Estimates, from a fitted model

ML-estimated fundamental gap [electron-volts]
P2Te3: 1.0
CsMnBr0.87I2.13: 3.6
Mn0.8Zn0.2GeN2: 2.7
SrTl2SiO4 (space group I-42m): 3.4
Sr3Al2Fe3P5O23: 2.7
MgTiS3: 1.3
GaSc0.2Bi0.8S3: 1.8
Tl2GePbSe4: 1.2